| crystal | space group | functional | remark | result |
|---|---|---|---|---|
| non-crystalline La-Zr-Pb-Hf-O (cation ratio La:Zr:Pb:Hf = 35:34:19:12) | - | ML-r2SCAN+rVV10 | a learned potential made the glass | formation energy E_f -3.35 eV/atom |
| Ni13Sr18O42 | P1, #1 | ML-r2SCAN+U | - | G-modulus 53 GPa |
| (100) Pb2CaO2Cl2 surface | C2/m, #12 | ML-r2SCAN+rVV10 | - | ionization potential 6.08 eV |
| zirconium nitride (100)/single-layer α-In2Se3 (octahedral indium down) | - | ML-r2SCAN+rVV10 | - | work of adhesion W_adh for rigid separation 2.04 J m⁻² |